Throughout this document, values are a machine-learned model's estimates of what the named functional would produce, not calculations or measurements. Some random noise has been added.

System: the Pt(001)/α-cristobalite-type SiO2(101) stack with 7.3 atoms/nm² of Al between the layers (remark: this method failed a lab check: a work of adhesion's change between two substrates); functional: ML-r²SCAN+rVV10; relaxed film-substrate work of separation: 0.9 J/m².
The entry for an extra Ag atom between lattice sites at an interface site in the amorphous Ta0.8Zr0.2O2.4/SiGe3(001) stack (remark: an idealized interface; a learned potential made the glass) records the ML-r²SCAN solute segregation energy (energy with the dopant at its preferred interface site less that with it in the semiconductor) as -1.06 eV.
With ML-r²SCAN, the relaxed interfacial work of separation for Nb(110) bonded to polar orthorhombic hafnia-type HfO2(210) with Cl at 12.3 atoms per nm² in between (remark: not checked against measurements) is 0.6 J/m².
With exchange and correlation described by ML-HSE, the vacancy-dopant cluster binding energy (amount by which the neutral cluster lies below all its isolated neutral parts) for the dopant-decorated vacancy N2C2V in silicon-I is about 6.3 eV.
The predicted binding energy (neutral pair from neutral constituents, positive if bound) for a nearest-neighbor O_C–W_i pair in 4H-SiC, using ML-HSE, is 2.5 eV.
The ML-r²SCAN+rVV10 result for the work of separation of the Cd(0001)-on-B-terminated AlB2(0001) interface carrying 11.0 N atoms per square nanometre (remark: this method has passed no lab check, and failed one on pairs that react) is 0.74 J/m².
